Q: What does ML-r2SCAN+rVV10 give for Y2PuBi2As2Pd4 [P4mm, No. 99]?
A: The imaginary part of the interband dielectric function at 1.25 eV is 22.3.

Task: estimate the ML-DFT (r2SCAN) result for Y3Ga6SnPt3Au2 [R-3m, No. 166].
Answer: imaginary part of the interband dielectric function at 1.25 eV 25.0